Tl(0001) on V-ended VB2(0001) (aluminium diboride structure) was studied in ML-r2SCAN+rVV10 (remark: this method failed a lab check), where its work of interfacial separation per unit area equals 2.43 J/m².

Within ML-r2SCAN, the (101) face of orthorhombic Ba<sub>4</sub>(CN<sub>2</sub>)N<sub>2</sub> (Pnma) is found to have a surface energy σ of 0.47 J/m².

Within ML-r2SCANh, monoclinic Rb<sub>2</sub>TeSe<sub>4</sub> (C2/m) is found to have a formation enthalpy of -0.75 eV atom⁻¹.

Within ML-r2SCAN, monoclinic Dy<sub>2</sub>HgHfO<sub>6</sub> (P2<sub>1</sub>/c) is found to have a r2SCAN electronic dielectric constant of 4.71.

hexagonal CaTiSn (P6<sub>3</sub>/mmc) was studied in ML-PBEsol with spin–orbit coupling, where its intrinsic resistivity at 300 K equals 107 μΩ-cm.

A Si self-interstitial in tetragonal Na<sub>2</sub>CdSiO<sub>4</sub> (I-42m) was studied in ML-r2SCAN with HSE06 band edges (remark: further charges may be stable), where its trap level E<sub>t</sub> − E<sub>v</sub> (0/+1) equals 3.58 eV.

Within ML-r2SCAN, a-Si<sub>0.71</sub>Al<sub>0.18</sub>La<sub>0.11</sub>O<sub>1.86</sub> (remark: a learned potential made the glass) is found to have a per-atom formation energy of -3.04 eV atom⁻¹.

The (101) face of tetragonal Ag<sub>2</sub>BeGeS<sub>4</sub> (I-4) was studied in ML-RPBE, where its energy of hydrogen adsorption with the revised Perdew–Burke–Ernzerhof (RPBE) functional equals 0.73 eV.